A machine-learned model estimated all of the following values to approximate the stated functional; they are not calculations or measurements. Some random noise has been added.

For the segregation energy (minimum dopant energy over interface sites minus its energy within the semiconductor) of a single Ru interstitial placed at the amorphous Ga0.7La0.3O1.5-on-Si(001) interface (remark: an idealized interface; a learned potential made the glass), estimated r2SCAN yields -0.4 eV.
This section concerns a single Al atom replacing Si at the interface of Hf2Au on Si(110) (remark: an idealized interface), whose interfacial segregation energy in estimated r2SCAN is -1.2 eV.
With exchange and correlation described by estimated r2SCAN, the segregation energy (best interface site versus semiconductor bulk, negative values favour pile-up) for one Cr atom in an interstitial position at the Si(111) face beneath a layer of Pt2Ge (remark: an idealized interface) is about -1.2 eV.
The entry for the Li/Ge(110) interface with substitutional C (remark: an idealized interface) records the estimated r2SCAN minimum segregation energy (interface minus semiconductor interior, at the most favourable site) as -1.2 eV.
Note that the estimated r2SCAN interfacial segregation energy for a single H interstitial at the buried interface of EuSi2 (ThSi2 type)-covered Si(110) (remark: an idealized interface) is -1.9 eV.
Our estimated r2SCAN estimate of the bulk-to-interface segregation energy for substitutional Sb located at the Si(001)/TaB2 boundary (remark: an idealized interface) is about -0.29 eV.
The entry for a single S atom replacing Si located at the Si(001)/Sr boundary (remark: an idealized interface) records the estimated r2SCAN dopant segregation energy as about -3.0 eV.
The estimated r2SCAN data give the interface segregation energy for the Zr5Si3 (Mn5Si3 type)/Ge(110) heterointerface hosting the Sb-on-Ge substitution (remark: an idealized interface) as about -1.26 eV.
Method: estimated r2SCAN; property: segregation energy (dopant energy at the best interface site minus that inside the semiconductor); structure: the TiN (rock salt)/Si(001) heterointerface hosting the S_i defect (remark: an idealized interface); value: -1.7 eV.
The estimated r2SCAN value of the bulk-to-interface transfer energy (dopant energy at the best interface site minus that in the semiconductor) for a single Pd interstitial at the ZrSi (FeB type)/Si(110) interface (remark: an idealized interface) is -1.9 eV.
For the interfacial segregation energy of an interstitial Ag atom placed at the amorphous SiO1.22N0.52-on-SiGe(001) interface (remark: an idealized interface; a learned potential made the glass), estimated r2SCAN yields about -3.10 eV.
Q: What is the estimated r2SCAN segregation energy (negative when the best interface site is more stable than a site inside the semiconductor) for a single Zr interstitial at the interface between TaGe2 and Si(110) (remark: an idealized interface)? A: -3.13 eV.
For an interstitial Cr atom at the interface of Ge(001) with an overlayer of PtGe2 (CaCl2 type) (remark: an idealized interface), the estimated r2SCAN segregation energy (dopant energy at the best interface site minus that inside the semiconductor) is about -2.20 eV.
